1. Fm-3m SrO(100) on P-3m1 Ge2Sb2Te5(0001): ML-r2SCAN+rVV10 (remark: this method failed a lab check) W_sep 0.36 J/m²
2. BeS(110)/AlInP2(112) [zincblende (110)] stack: ML-r2SCAN+rVV10 (remark: this method failed a lab check) W_sep 0.50 J/m²
3. Cu(100)/AlF3(10-14) stack: ML-r2SCAN+rVV10 (remark: this method failed a lab check) W_sep 0.43 J/m²
4. Tm(10-10)/cubic ZnS(100) stack: ML-r2SCAN+rVV10 (remark: this method failed a lab check) W_sep 2.95 J/m²
5. F-43m ScNiSb(110) on P42/mnm SnO2(100): ML-r2SCAN+rVV10 (remark: this method failed a lab check) W_sep 2.22 J/m²
6. P63mc CdSe(10-10) on P63/m Si3N4(0001): ML-r2SCAN+rVV10 (remark: this method failed a lab check) W_sep 1.22 J/m²
7. In2O3(110)/ZnSb2O6(101) stack: ML-r2SCAN+rVV10 (remark: this method failed a lab check) W_sep 1.60 J/m²
8. Si(100)/MnO(100) stack: ML-r2SCAN+rVV10 (remark: this method failed a lab check) W_sep 1.38 J/m²
9. CaMoO4(001)/CaNb2O4(010) stack: ML-r2SCAN+rVV10 (remark: this method failed a lab check) W_sep 1.01 J/m²
10. NbB(001)/KSmS2(10-14) stack: ML-r2SCAN+rVV10 (remark: this method failed a lab check) W_sep 1.37 J/m²
11. MgS(100)/ZnAl2Se4(100) stack: ML-r2SCAN+rVV10 (remark: this method failed a lab check) W_sep 0.16 J/m²
12. NbSe2(0001)/Ta(110) stack: ML-r2SCAN+rVV10 (remark: this method failed a lab check) W_sep 2.64 J/m²
13. SnF4(001)/K3OI(100) stack, lattice match 2: ML-r2SCAN+rVV10 (remark: this method failed a lab check) W_sep 1.13 J/m²
14. W2C(101)/YMg(100) stack: ML-r2SCAN+rVV10 (remark: this method failed a lab check) W_sep 3.79 J/m²
15. F-43m BN(100) on P-3m1 CaMg2Bi2(0001): ML-r2SCAN+rVV10 (remark: this method failed a lab check) W_sep 1.55 J/m²
16. Pt3Te4(0001)/Cs2S(101) stack: ML-r2SCAN+rVV10 (remark: this method failed a lab check) W_sep 0.36 J/m²
17. I-42m Ag2ZnSnS4(001) on Pm-3m PbTiO3(110): ML-r2SCAN+rVV10 (remark: this method failed a lab check) W_sep 0.60 J/m²
18. Pm-3m NdCd(110) on I-42m V3S(110): ML-r2SCAN+rVV10 (remark: this method failed a lab check) W_sep 2.21 J/m²
19. PdCoO2(0001)/CaCO3(10-11) stack: ML-r2SCAN+rVV10 (remark: this method failed a lab check) W_sep 1.29 J/m²
20. Bi2GeTe4(0001)/SiO2(100) [P4_12_12] stack: ML-r2SCAN+rVV10 (remark: this method failed a lab check) W_sep 0.87 J/m²
21. NbP(001)/tetragonal ZrO2(001) stack: ML-r2SCAN+rVV10 (remark: this method failed a lab check) W_sep 2.61 J/m²
22. TiSi2(010) [Cmcm]/Pd(111) stack: ML-r2SCAN+rVV10 (remark: this method failed a lab check) W_sep 4.63 J/m²
23. Be2C(111)/rhombohedral Al2O3(01-12) stack, lattice match 2: ML-r2SCAN+rVV10 (remark: this method failed a lab check) W_sep 1.30 J/m²
24. Cmc21 WP2(111) on P-6m2 NbN(10-11): ML-r2SCAN+rVV10 (remark: this method failed a lab check) W_sep 3.86 J/m²